Predictions of a model fitted to DFT for known or invented materials

When monoclinic SrGaNbO5 (C2/c) is calculated with ML-r2SCAN, the static relative permittivity is 33.5.
When the AlSb/GaAsSb (Sb content 93.75%) interface, coherently strained to (001)-oriented GaAs is calculated with ML-HSE06 + SOC (remark: this method failed a lab check), the conduction band offset ΔE_c (positive if lower in AlSb) is 0.28 eV.
We ran ML-HSE06 + SOC on In0.0625Al0.3125Ga0.625As/In0.1875Al0.5625Ga0.25As0.4375Sb0.5625 on InP(001) (remark: this method failed a lab check) and found that its conduction band offset ΔE_c (positive if lower in In0.0625Al0.3125Ga0.625As) is 0.52 eV.
When indium-silicon-phosphorus-selenium glass (21 at.% In, 20 at.% Si, 29 at.% P and 30 at.% Se) is calculated with ML-r²SCAN with HSE06's shift (remark: a learned potential made the glass; this method failed a lab check), the predicted Tauc bandgap E_g is 1.42 eV.
We ran ML-r²SCAN with HSE06 band edges on antisite Mn on the Bi sublattice (Mn_Bi) in monoclinic Ca6Mn2BiSbS6O27 (C2/m) (remark: further charges may be stable) and found that its (1−/0) charge transition level above the VBM is 1.91 eV.
When Cs2BaSiO4 (C2/m) is calculated with ML-HSE06, the electronic contribution to the dielectric constant is 2.92.
When Dy-site Ir in RbDyS2 (R-3m) is calculated with ML-r²SCAN+rVV10 with HSE06 band edges (remark: further charges may be stable; 4f levels left out), the (1−/0) charge transition level above the VBM is 2.01 eV.
We ran an ML model of a dielectric-dependent hybrid + SOC on the LaAl0.75Sc0.25O3/CaSnO3 interface, coherently strained to (001)-oriented Ca0.5Pb0.5Zr0.5Ge0.5O3 (remark: this method failed a lab check) and found that its conduction band offset ΔE_c (positive if lower in LaAl0.75Sc0.25O3) is -1.88 eV.
When antisite F on the S sublattice (F_S) in orthorhombic OsSF2 (Pca21) is calculated with ML-HSE06 (remark: further charges may be stable), the (0/1+) charge transition level above the VBM is 0.77 eV.
We ran ML-r2SCAN on the (210) surface of CaTiWO6 (Pna21) and found that its surface energy σ is 1.00 J/m^2.
When a (114)-oriented tetragonal CaPd4Al surface (I4/mmm) is calculated with ML-r2SCAN, the vacuum work function is 4.02 eV.
We ran ML-r2SCAN on glassy iron-tungsten-zirconium (59 at.% Fe, 27 at.% W and 14 at.% Zr) (remark: a learned potential made the glass) and found that its volumetric mass density is 11.00 g/cm3.
We ran ML-r²SCAN+rVV10 on Ti2Se3S (C2) and found that its direction-averaged coefficient of linear thermal expansion (CLTE) at 300 K is 15.2 ppm/°C.
We ran an ML model of the study of adsorption in HSE06+D4 (starting from r²SCAN+rVV10's structures) on a (010)-oriented monoclinic Y3RhS6 surface (C2/c) and found that its HSE06-D4 E_ad of H is 0.53 eV.
We ran ML-r2SCAN on a (103)-oriented tetragonal Ti2Os4GaGe surface (P4/mmm) and found that its E_ads of H2O (r2SCAN) is -0.84 eV.
We ran ML-r²SCAN on a learned potential's paths on vacancy-mediated Se self-diffusion in rhombohedral Na2GdYSeS3 (R-3m) (ion charge: -2, path: the easiest) and found that its migration barrier is 1.85 eV.
When tetragonal cadmium indium telluride (CdIn2Te4) (I-4) is calculated with ML-r2SCAN, the ε_∞ (r2SCAN) is 8.4.
We ran ML-r²SCAN+rVV10 on triclinic C30H30N6O4 (P-1) and found that its m_e* is 6.7 m₀.
When monoclinic Ba3MnNp2O9 (Cm) is calculated with ML-r2SCAN, the effective mass of holes is 6.9 m₀.
When crystalline Zr3TaC4 on amorphous Al2O3 is calculated with ML-r2SCAN (remark: a learned potential made the glass; this method failed a lab check), the eWF is 4.02 eV.
We ran ML-r²SCAN, quasi-harmonic to first order on rhombohedral YAl(BO3)2 (R-3) and found that its average linear CTE at 300 K (r2SCAN) is 4.4 ppm/°C.
When the ML SnSe2/Tl(0001) interface is calculated with ML-r²SCAN+rVV10, the energy per unit area to separate the interface into unrelaxed slabs is 0.75 J/m^2.
We ran ML-r²SCAN+rVV10 on In(101) on Bi2O3(010) (bismite structure) (remark: this method failed a lab check) and found that its W_sep is 0.50 J/m^2.
When a film of Mo3S4 on SiGe(100) is calculated with ML-r2SCAN, the areal energy density of the interface is 0.76 J/m^2.
We ran ML-r²SCANh on trigonal Cs2Bi2Ga2O7 (P-3m1) (remark: without LO-TO splitting) and found that its ω_max(Γ) is 844 cm⁻¹.
When a (114)-oriented orthorhombic Pd3Au4Zn2 surface (Immm) is calculated with ML-r2SCAN, the surface energy σ is 1.15 J/m^2.
When silicon-arsenic-selenium glass (10 at.% Si, 4 at.% As and 86 at.% Se) is calculated with an ML model of a learned potential, the volumetric mass density is 3.80 g/cm3.
When a (111)-oriented tetragonal Ra3Bi4O12 surface (P4/mmm) is calculated with ML-r2SCAN, the vacuum work function is 4.71 eV.
When a (01-12)-oriented trigonal Pt3AuPb4 surface (P-3m1) is calculated with ML-r2SCAN, the vacuum work function is 4.19 eV.
We ran ML-HSE06 + SOC on the AlPSb (Sb content 93.75%)/In0.6875Ga0.3125P0.6875Sb0.3125 interface, coherently strained to (001)-oriented GaSb (remark: this method failed a lab check) and found that its valence band offset ΔE_v (positive if lower in In0.6875Ga0.3125P0.6875Sb0.3125) is -0.07 eV.
When the (010) surface of Ca3In2Sb4 (Pnnm) (from the bulk band edges) is calculated with ML-r²SCAN+rVV10, the valence band maximum below the vacuum level is 3.23 eV.
When a (223)-oriented triclinic OsNb8Mo3Sc32 surface (P1) is calculated with ML-r2SCAN, the surface energy σ is 1.50 J/m^2.